# Machine-learning estimates for known or invented materials

formula & symmetry & system & functional & remark & transition level above valence band (+1/0) [eV] \\
\hline
ZnGe7Te8 & R3m & interstitial Ge & ML-r2SCAN+rVV10 with HSE06 band edges & further charges may be stable & 0.37 \\
calcium gallium arsenide (Ca$_5$Ga$_2$As$_6$) & No. 55 & As-site Mo (MoAs) & ML-HSE06 hybrid DFT & further charges may be stable & 0.24 \\
CdSb$_4$Se$_7$ & No. 164 & Sb interstitial (Sb$_{\mathrm{i}}$) & ML-HSE06 hybrid DFT & further charges may be stable & 0.48 \\
Ba2ZnSb2 & Ibam & Zn on Sb's site & ML-HSE06 hybrid DFT & further charges may be stable & 0.54 \\
iron tetraphosphide & No. 14 & P-site C (CP) & ML-r2SCAN with HSE06 band edges & further charges may be stable & 0.48 \\
lanthanum copper arsenide (La$_3$Cu$_3$As$_4$) & No. 220 & As-on-Cu antisite defect (AsCu) & ML-DD-RSH-CAM & further charges may be stable & 0.49 \\
Ba2Sb4PtWSe12 & P-1 & Se vacancy & ML-HSE06 hybrid DFT & further charges may be stable & 0.64 \\
C22H40N4 & P-1 & interstitial C & ML-HSE06 hybrid DFT & further charges may be stable & 1.47 \\